Learned estimates of DFT results for known or invented materials (not calculations):

1. CaRh2Sn3 (space group No. 63): ML-r2SCAN interband ε2 (1.5 eV) 18
2. TiZn3Sn2Ge4Ru2 (space group No. 225): ML-r2SCAN interband ε2 (1.5 eV) 28
3. CaNiCuGa2 (space group No. 119): ML-r2SCAN interband ε2 (1.5 eV) 12
4. Ba2BiCoO6 (space group No. 225): ML-r²SCAN+U interband ε2 (1.5 eV) 5.0
5. Li3Ir2Ga3 (space group No. 65): ML-r2SCAN interband ε2 (1.5 eV) 19
6. NbCu4In (space group No. 216): ML-r2SCAN interband ε2 (1.5 eV) 44
7. Sr3Yb4CuMo8O32 (space group No. 115): ML-r2SCAN interband ε2 (1.5 eV) 0.6
8. Sc2Y2La2AuZn (space group No. 115): ML-r2SCAN interband ε2 (1.5 eV) 25
9. Mg4Al5Ga6 (space group No. 160): ML-r2SCAN interband ε2 (1.5 eV) 51
10. ScSn5 (space group No. 65): ML-r2SCAN interband ε2 (1.5 eV) 42
11. Y12Sc4GaSn3Sb2 (space group No. 166): ML-r2SCAN interband ε2 (1.5 eV) 20
12. NbSc3 (space group C2/c): ML-r2SCAN interband ε2 (1.5 eV) 26
13. TiPd8Bi2 (space group No. 12): ML-r2SCAN interband ε2 (1.5 eV) 38
14. NiRu2Te2 (space group Ibam): ML-r2SCAN interband ε2 (1.5 eV) 32
15. RhPdCuMg (space group No. 216): ML-r2SCAN interband ε2 (1.5 eV) 23
16. ErCo2B2 (space group No. 15): ML-r2SCAN interband ε2 (1.5 eV) 27